Rough figures, taken from calculations and perturbed at random.

Density functional theory with approximate r²SCAN puts the ΔE (interface interstitial minus main interface site) for an interstitial oxygen impurity at the film-substrate interface of Si0.5Ge0.5 on Si(110) (impurity sheet density 1.19×10¹⁴ cm⁻²) (remark: the alloy is an ordered stand-in) at 0.0 eV.
If you need the VBO (Hg0.4375Zn0.25Cd0.3125Se relative to Cd0.25Mg0.75Se0.625Te0.375) for Hg0.4375Zn0.25Cd0.3125Se/Cd0.25Mg0.75Se0.625Te0.375, coherently strained to (001)-oriented ZnTe, approximate HSE06 + spin-orbit coupling gives about 0.4 eV.
The table lists the approximate r²SCAN segregation energy E_seg from the InP interior for antimony substituted for arsenic or phosphorus at the interface between In0.5Al0.5As and the InP(001) substrate (impurity sheet density 1.43×10¹⁴ cm⁻²) as about 0.03 eV.
Next is a Zr-for-Al substitution complexed with a Zr-for-Al substitution in AlN (aluminum nitride), where approximate PBE0 puts the complex binding energy (Zr_Al^{-1} + Zr_Al^{0} -> (Zr_Al-Zr_Al)^{-1}, energy cost of separating the pair) at 1.52 eV.
Going by approximate HSE, the solute partitioning energy from silicon into Si0.75Ge0.25 for Te in place of Ge or Si at the interface of Si0.75Ge0.25 on Si(110) (1.19×10¹⁴ per cm²) (remark: the alloy is an ordered stand-in) should be about -0.10 eV.
Our approximate r²SCAN estimate of the maximum E_saddle among steps that move the dopant for vacancy-mediated Au diffusion on the Co sublattice in hcp cobalt is about 1.0 eV.
The metastable (+2/+1) thermodynamic transition level below the conduction band edge that approximate HSE assigns to a F-for-O substitution complexed with the O vacancy in cassiterite (tin dioxide) is 1.13 eV.
When Sb_Ge or Sb_Si at the Ge/Si(111) interface (impurity sheet density 1.95×10¹⁴ cm⁻²) is treated with approximate HSE, the solute segregation energy ΔE_seg referenced to a bulk-like site in Ge is -0.3 eV.
The short answer is that the approximate r²SCAN E_mig along [1 0 1] for interstitial Pt diffusion in monoclinic zirconia (+2 charge state) is 3.35 eV.
